Task: estimate the ML-r²SCAN with spin–orbit coupling result for HfLa₂MgO₆ in I4̄2d, #122.
Answer: SOC-corrected r2SCAN band gap 4.58 eV

Q: What does ML-r²SCAN with spin–orbit coupling give for SnPbGeBr₆ in P4₂nm, #102?
A: The SOC-corrected r2SCAN band gap is 1.80 eV.

Q: What does ML-r²SCAN with spin–orbit coupling give for ScCsBr₄ in Cm, #8?
A: The SOC-corrected r2SCAN band gap is 3.40 eV.

Task: estimate the ML-r²SCAN with spin–orbit coupling result for Zn₂Na₂SbAs in P6̄m2, #187.
Answer: SOC-corrected r2SCAN band gap 0.13 eV

Q: What does ML-r²SCAN with spin–orbit coupling give for Se8H26Cl6O4S4Te in P-1?
A: The SOC-corrected r2SCAN band gap is 2.31 eV.

Q: What does ML-r²SCAN with spin–orbit coupling give for Mg2(AsO3)F in P21/m?
A: The SOC-corrected r2SCAN band gap is 4.38 eV.

Task: estimate the ML-r²SCAN with spin–orbit coupling result for C₂₀H₁₅I₂NO in P1̄, #2.
Answer: SOC-corrected r2SCAN band gap 2.23 eV

Task: estimate the ML-r²SCAN with spin–orbit coupling result for V₃FeO₉ in R3m, #160.
Answer: SOC-corrected r2SCAN band gap 2.04 eV

Q: What does ML-r²SCAN with spin–orbit coupling give for H₁₁C₁₅S₆NO₂ in P2₁/c, #14?
A: The SOC-corrected r2SCAN band gap is 1.67 eV.

Task: estimate the ML-r²SCAN with spin–orbit coupling result for Fr₈F₅Cl₃ in R3̄m, #166.
Answer: SOC-corrected r2SCAN band gap 4.59 eV

Q: What does ML-r²SCAN with spin–orbit coupling give for Ba3La(BS3)3 in R-3?
A: The SOC-corrected r2SCAN band gap is 2.99 eV.

Q: What does ML-r²SCAN with spin–orbit coupling give for ZrKF₅ in P2₁/c, #14?
A: The SOC-corrected r2SCAN band gap is 6.86 eV.

Task: estimate the ML-r²SCAN with spin–orbit coupling result for Ca₄SbPO in I4mm, #107.
Answer: SOC-corrected r2SCAN band gap 1.41 eV

Q: What does ML-r²SCAN with spin–orbit coupling give for TlPH2Mg2 in C2/m?
A: The SOC-corrected r2SCAN band gap is 1.45 eV.

Task: estimate the ML-r²SCAN with spin–orbit coupling result for Fr2Sr8P2HBr11 in P-4.
Answer: SOC-corrected r2SCAN band gap 2.45 eV

Task: estimate the ML-r²SCAN with spin–orbit coupling result for In₂LiCsF₈ in R3̄, #148.
Answer: SOC-corrected r2SCAN band gap 5.34 eV

Task: estimate the ML-r²SCAN with spin–orbit coupling result for GeBr4 in P21/c.
Answer: SOC-corrected r2SCAN band gap 3.32 eV

Q: What does ML-r²SCAN with spin–orbit coupling give for Rb3Hg2Br2F5 in I4/mmm?
A: The SOC-corrected r2SCAN band gap is 1.70 eV.

Q: What does ML-r²SCAN with spin–orbit coupling give for PZT 20/80 in P4, #75?
A: The SOC-corrected r2SCAN band gap is 2.31 eV.

Task: estimate the ML-r²SCAN with spin–orbit coupling result for Th₃Lu₄O₁₂ in I4̄3d, #220.
Answer: SOC-corrected r2SCAN band gap 4.38 eV

Q: What does ML-r²SCAN with spin–orbit coupling give for KBAuBr4 in P1?
A: The SOC-corrected r2SCAN band gap is 2.15 eV.

Task: estimate the ML-r²SCAN with spin–orbit coupling result for Sc₂CdSrF₁₀ in I4/mmm, #139.
Answer: SOC-corrected r2SCAN band gap 6.36 eV

Task: estimate the ML-r²SCAN with spin–orbit coupling result for Sr₂TeO₅ in P2₁/c, #14.
Answer: SOC-corrected r2SCAN band gap 3.24 eV

Q: What does ML-r²SCAN with spin–orbit coupling give for AuLaTeSe in P2₁/c, #14?
A: The SOC-corrected r2SCAN band gap is 0.53 eV.